Surrogate-model predictions

Formula  Method  Remark  Separation work [J/m2]
cubic Al(111)/cubic PrMg(100) interface  ML-r2SCAN+rVV10  -  2.05
P-421c Pd4Se(110) on P6/mmm LaCu2(10-10)  ML-r2SCAN+rVV10  -  3.62
cubic HfMo₂(100)/tetragonal ZrO₂(100) interface  ML-r2SCAN+rVV10  this method failed a lab check: work of separation  2.51
monoclinic Nb₆C₅(110)/hexagonal Tl(101̄1) interface  ML-r2SCAN+rVV10  -  1.74